Estimated by a model fitted to DFT

ML-estimated HSE06 gives Be on Si's site next to interstitial Cu in alpha-quartz SiO2 (space group P3221) (remark: shallow levels aren't counted) a thermodynamic +1/0 level above the valence band of 2.24 eV.
ML-HSE06 gives the Cu_Si-Na_i pair in 4H-SiC a binding energy (Fermi level at mid-gap) of 1.51 eV.
ML-predicted HSE06 predicts that an extra, interstitial H atom beside C in place of one O atom in wurtzite ZnO (space group P63mc) (remark: shallow levels aren't counted) has a ε(+1/0) − E_V of 1.02 eV.
ML-predicted HSE predicts that a pair made of the Na interstitial and the vanadium interstitial in wurtzite gallium mononitride has a binding energy (E_F at midgap, positive if bound) of -0.66 eV.